# Properties predicted by machine learning (not first-principles results)

| crystal | space group | case | theory | result |
|---|---|---|---|---|
| Cu2SrTeS | Cccm | for T = 300 K | ML-r2SCAN | lattice thermal conductivity κ_pure of isotopically pure material 0.87 W/mK |
| Ga2Ca2SeS4 | P-3m1 | - | ML-r²SCAN+rVV10 | Tr(κL)/3 of the isotopically pure material at 300 K (BTE, r2SCAN functional) 8.4 W/mK |
| MnHgSbPbO4 | R-3m | for T = 300 K | ML-r²SCAN+U | lattice thermal conductivity κ_pure of isotopically pure material 1.80 W/mK |
| NaLiAl2Si4O12 | C2 | - | ML-r2SCAN | Tr(κL)/3 of the isotopically pure material at 300 K (BTE, r2SCAN functional) 5.3 W/mK |
| BeO (beryllium oxide) | F222 | for T = 300 K | ML-r2SCAN | lattice thermal conductivity κ_pure of isotopically pure material 106 W/mK |
| ordered ZnSe0.8S0.2 | P3m1 | for T = 300 K | ML-r²SCAN+rVV10 | lattice thermal conductivity κ_pure of isotopically pure material 14.6 W/mK |
| LiGdO2 | R-3m | - | ML-r2SCAN | Tr(κL)/3 of the isotopically pure material at 300 K (BTE, r2SCAN functional) 3.6 W/mK |
| Sn6PaU2Na9S18 | P-1 | temperature: 300 | ML-r²SCAN+rVV10 | Tr(κL)/3 of the isotopically pure material at 300 K (BTE, r2SCAN functional) 0.93 W/mK |
| Gd2TiO5 (gadolinium titanium oxide) | Pnma | for T = 300 K | ML-r2SCAN | lattice thermal conductivity κ_pure of isotopically pure material 6.4 W/mK |
| Sr4SnTe5 (strontium tin telluride) | I4 | for T = 300 K | ML-r²SCAN+rVV10 | lattice thermal conductivity κ_pure of isotopically pure material 2.77 W/mK |
| BiAlYLaSe4O2 | P-1 | for T = 300 K | ML-r2SCAN | lattice thermal conductivity κ_pure of isotopically pure material 1.40 W/mK |
| Cs2LiDyO3 (cesium lithium dysprosium oxide) | Pnma | - | ML-r2SCAN | Tr(κL)/3 of the isotopically pure material at 300 K (BTE, r2SCAN functional) 1.06 W/mK |
| LiSrYS3 | Ama2 | at 300 K | ML-r2SCAN | lattice thermal conductivity κ_pure of isotopically pure material 3.08 W/mK |
| TiO7N2 | P21/c | for T = 300 K | ML-r2SCAN | lattice thermal conductivity κ_pure of isotopically pure material 1.10 W/mK |
| CoTiO4 (cobalt titanium oxide) | I41/amd | for T = 300 K | ML-r²SCAN+U | lattice thermal conductivity κ_pure of isotopically pure material 9.1 W/mK |
| La3Nd2Cu5Te10 (lanthanum neodymium copper telluride) | P21/m | for T = 300 K | ML-r2SCAN | lattice thermal conductivity κ_pure of isotopically pure material 0.79 W/mK |
| Ca2Zn2TeSe3 | C2 | temperature: 300 | ML-r²SCAN+rVV10 | Tr(κL)/3 of the isotopically pure material at 300 K (BTE, r2SCAN functional) 1.77 W/mK |
| HfW2O8 (hafnium tungsten oxide) | Pma2 | for T = 300 K | ML-r2SCAN | lattice thermal conductivity κ_pure of isotopically pure material 2.09 W/mK |
| Cu2Be13S14 | P-1 | - | ML-r²SCAN+rVV10 | Tr(κL)/3 of the isotopically pure material at 300 K (BTE, r2SCAN functional) 6.3 W/mK |
| Be4Nb2O9 (beryllium niobium oxide) | F-43m | - | ML-r2SCAN | Tr(κL)/3 of the isotopically pure material at 300 K (BTE, r2SCAN functional) 16.0 W/mK |
| Hg2V2O7 (mercury vanadium oxide) | P21/c | for T = 300 K | ML-r2SCAN | lattice thermal conductivity κ_pure of isotopically pure material 1.13 W/mK |
| Ni2ScNbO6 (nickel scandium niobium oxide) | R32 | for T = 300 K | ML-r²SCAN+U | lattice thermal conductivity κ_pure of isotopically pure material 7.8 W/mK |
| Bi2Se2O | R-3m | - | ML-r²SCAN+rVV10 | Tr(κL)/3 of the isotopically pure material at 300 K (BTE, r2SCAN functional) 2.33 W/mK |
| Rb3Cs2AtO6 | C2/m | for T = 300 K | ML-r2SCAN | lattice thermal conductivity κ_pure of isotopically pure material 1.03 W/mK |
| CaSiO3 | C2/c | temperature: 300 | ML-r2SCAN | Tr(κL)/3 of the isotopically pure material at 300 K (BTE, r2SCAN functional) 2.74 W/mK |
| Ga2SiGeS3 | Pnma | at 300 K | ML-r2SCAN | lattice thermal conductivity κ_pure of isotopically pure material 10.4 W/mK |
| CsNdMgTe3 | Cmcm | temperature: 300 | ML-r²SCAN+rVV10 | Tr(κL)/3 of the isotopically pure material at 300 K (BTE, r2SCAN functional) 0.89 W/mK |
| Sr2InSbO6 | C2/m | at 300 K | ML-r2SCAN | lattice thermal conductivity κ_pure of isotopically pure material 3.18 W/mK |
| Ra2H3Br | P42/mnm | at 300 K | ML-r2SCAN | lattice thermal conductivity κ_pure of isotopically pure material 2.30 W/mK |
| RaSb2O6 | P-31m | temperature: 300 | ML-r2SCAN | Tr(κL)/3 of the isotopically pure material at 300 K (BTE, r2SCAN functional) 7.7 W/mK |
| Al6MgTeO13 | Cmcm | - | ML-r2SCAN | Tr(κL)/3 of the isotopically pure material at 300 K (BTE, r2SCAN functional) 14.5 W/mK |
| MoW2S4N2 | R3 | at 300 K | ML-r2SCAN | lattice thermal conductivity κ_pure of isotopically pure material 121 W/mK |